According to ML-r2SCAN+rVV10, monoclinic Si6H6AsInN4 [P21/c, monoclinic] has a first-order pressure coefficient of the electronic gap of -118 meV/GPa.
According to ML-r2SCAN+rVV10, orthorhombic Ba2AlSbS5 [Pnma, orthorhombic] has a first-order pressure coefficient of the electronic gap of -48 meV/GPa.
At the ML-r2SCAN+rVV10 level, hexagonal RbBiSe2 [P63/mmc, hexagonal] shows a first-order pressure coefficient of the electronic gap of 38 meV/GPa.